ML estimates for possibly hypothetical materials

Calculations on amorphous Ge7Ga17Se57As19 with ML-HSE06 (remark: a learned potential made the glass) yield a predicted band gap (tail states excluded) of 2.13 eV.
With ML-HSE06, we obtain for amorphous Si35Al31Sc29Y5 oxynitride with 37% N (remark: a learned potential made the glass) a predicted E_gap (incl. tail states) of 4.11 eV.
With ML-r2SCAN, we obtain for a-(Al2O3)0.56(Y2O3)0.44 (remark: a learned potential made the glass) a predicted E_gap (incl. tail states) of 4.21 eV.
Calculations on a-(SiO2)0.607(MgO)0.346(Ta2O5)0.047 with ML-HSE06 (remark: a learned potential made the glass) yield a predicted E_gap (incl. tail states) of 5.33 eV.